Surrogate-model predictions

{"formula": "cubic C(100) with a cubic Ar(110) overlayer", "xc": "ML-estimated r²SCAN+rVV10", "interfacial work of separation [J/m2]": 0.44}
{"formula": "tetragonal Zr2Si(001) with a cubic MgAu(110) overlayer", "xc": "ML-estimated r²SCAN+rVV10", "interfacial work of separation [J/m2]": 2.61}
{"formula": "rhombohedral Sr2NBr(0001) with a cubic Pd3Sn(110) overlayer", "xc": "ML-estimated r²SCAN+rVV10", "remark": "this method failed a lab check: work of separation", "interfacial work of separation [J/m2]": 0.66}
{"formula": "rhombohedral Bi3Se4(0001) with a WC-type MoP(10-10) overlayer", "xc": "ML-estimated r²SCAN+rVV10", "interfacial work of separation [J/m2]": 0.69}
{"formula": "C15 MgCu2(100) with a L12 NbRh3(100) overlayer", "xc": "ML-estimated r²SCAN+rVV10", "interfacial work of separation [J/m2]": 3.64}
{"formula": "antifluorite K2Te(110) with a fcc Pt(100) overlayer", "xc": "ML-estimated r²SCAN+rVV10", "remark": "this method failed a lab check: work of separation", "interfacial work of separation [J/m2]": 1.5}
{"formula": "I4/mmm WSi2(001) on P63mc ZnO(10-10)", "xc": "ML-estimated r²SCAN+rVV10", "remark": "this method failed a lab check: work of separation", "interfacial work of separation [J/m2]": 2.41}
{"formula": "cubic Pd13Te3(100) with a cubic LaSb(100) overlayer", "xc": "ML-estimated r²SCAN+rVV10", "interfacial work of separation [J/m2]": 2.34}